Machine-learning estimates, not calculations

Q: What does ML-r²SCAN+rVV10 give for LaSb(100) [Fm-3m] on a Cr3Si(110) [Pm-3n] substrate?
A: The ideal work of separation (W_sep) is 2.5 J/m2.

Q: What does ML-r²SCAN+rVV10 give for I4/mmm Pt2Si(101) on Pnma Nd2S3(101) (remark: this method failed a lab check: work of separation)?
A: The ideal work of separation (W_sep) is 1.1 J/m2.

Q: What does ML-r²SCAN+rVV10 give for TiAl(110) [P4/mmm] on a ZnSnP2(100) [I-42d] substrate (remark: this method failed a lab check: work of separation)?
A: The ideal work of separation (W_sep) is 2.1 J/m2.

Q: What does ML-r²SCAN+rVV10 give for YB2(11-20) [P6/mmm] on a MgPd(111) [Pm-3m] substrate?
A: The ideal work of separation (W_sep) is 2.8 J/m2.

Task: estimate the ML-r²SCAN+rVV10 result for Pmmn Cu3Sn(100) on P63/mmc Nd(0001).
Answer: ideal work of separation (W_sep) 2.4 J/m2

Task: estimate the ML-r²SCAN+rVV10 result for Cu(100) [Fm-3m] on a SnO(001) [P4/nmm] substrate (remark: this method failed a lab check: work of separation).
Answer: ideal work of separation (W_sep) 1.3 J/m2

Task: estimate the ML-r²SCAN+rVV10 result for Sn-terminated SrSnO3(010) with an Ir(001) overlayer (remark: this method failed a lab check: a work of adhesion's change between two substrates).
Answer: separation work 2.4 J/m2

Q: What does ML-r²SCAN+rVV10 give for R3m GeTe(11-20) on Fd-3m MgRh2O4(110)?
A: The ideal work of separation (W_sep) is 1.9 J/m2.